# Properties predicted by machine learning for known or invented materials (not simulated directly)

crystal, symmetry, theory, energy separation between the two lowest conduction bands [eV]
Rb3LiPb4, Cmcm, ML-r²SCAN, 0.1
CsYS2, R-3m, ML-r2SCAN+rVV10, 2.1
MgSeO4, P21/c, ML-r²SCAN, 1.4
C11H14S2Sc2, C2/m, ML-r2SCAN+rVV10, 0.1